Approximate values: calculated results with some random noise added.

For a system consisting of In_Si at the GaP/Si(001) heterointerface (impurity sheet density 1.69×10¹⁴ cm⁻²), the approximate r2SCAN meta-GGA segregation energy (from the interior of Si) is about -0.8 eV.
What does approximate HSE06 hybrid DFT give for the binding energy (positive if they attract) (between neutral defects) of a V_Se-Cl_Se pair in Se1 Zn1 (remark: the host may rearrange around Cl_Se–v_Se(0))? 0.7 eV.
The approximate r2SCAN meta-GGA data give the migration barrier (along [0 1 0]) for interstitial Ag (Ag_i) diffusion in θ-Al2O3 (C2/m, no. 12, q = +1) (remark: The lowest form's or the saddle's largest moves, in the smaller cell and then in HSE06, add up to over 0.8 Å, so HSE06's value is less sure) as 0.2 eV.
For reference, the approximate HSE06 hybrid DFT binding energy (positive if they attract) (Fermi level at the conduction band's bottom) for a N_i-B_Al pair in Al1 N1 (remark: the host may rearrange around B_Al–N_i(-3); B_Al–N_i(-3) may not be converged) is about 1.2 eV.
The table lists the approximate PBE0 binding energy (positive if they attract) (F_O(0) + N_O(-1) → F_O–N_O(-1)) for a N_O-F_O pair in monoclinic HfO2 (P21/c, no. 14) as about -0.09 eV.
In approximate HSE06 hybrid DFT, the metastable transition level below conduction band (-1/-2) associated with S on N's site next to a vacancy of N in BN (F-43m) (remark: S_N–v_N(-2) can rearrange into a lower defect; S_N–v_N(-2) has rearranged away from the named sites; S_N–v_N can rearrange into a lower defect) is about 1.5 eV.
